Machine-learning estimates for possibly hypothetical materials

compound & symmetry & method & remark & result \\
\hline
(11$\bar{2}$0) Cu$_{5}$Rh$_{7}$ surface & R$\bar{3}$m, No. 166 & ML-RPBE & - & *CO adsorption energy ΔE from RPBE -1.82 eV \\
Fm-3m CaF2(110) on P42/mnm GeO2(110) & - & ML-r2SCAN+rVV10 with HSE06 band edges & - & valence band step from the substrate to the film -1.59 eV \\
(001) Cu$_{2}$S$_{3}$Si surface & P2$_{1}$/c, No. 14 & ML-r2SCAN & - & specific surface energy 0.22 J/m² \\
P63/m Nb3Se4(10-10) on F-43m BeS(110), fit 2 & - & ML-r2SCAN+rVV10 & this method failed a lab check & interfacial work of separation 0.64 J/m² \\